Surrogate-model predictions

crystal  space group  system  functional  binding energy E$_b$ (> 0 is attractive) for $\mathrm{Ni_{Hf}}$[2-] + $\mathrm{P_{O}}$[+] ⇌ ($\mathrm{Ni_{Hf}}$-$\mathrm{P_{O}}$)[-] [eV]
monoclinic HfO$_2$  P2$_1$/c, No. 14  nearest-neighbor $\mathrm{Ni_{Hf}}$–$\mathrm{P_{O}}$ pair  ML-estimated hybrid DFT (HSE06)  2.17